P2/c Lu2WO6(001) on Pm-3m VRh3(111)
functional: ML-r²SCAN+rVV10
remark: this method failed a lab check
work of separation: 2.71 J/m²

monoclinic Ce₁₀Mg₃Al₂Si₂Ni₇ [C2/m]
functional: ML-r2SCAN meta-GGA
formation energy: -0.40 eV per atom

rutile-type RuO₂(110)/InSe(0001) (P6₃/mmc) interface
functional: ML-r²SCAN+rVV10
remark: this method failed a lab check
work of separation: 0.35 J/m²

orthorhombic Cd₃In₂Si₃O₁₂ [Pnma]
functional: ML-r2SCAN meta-GGA
bulk modulus: 144 GPa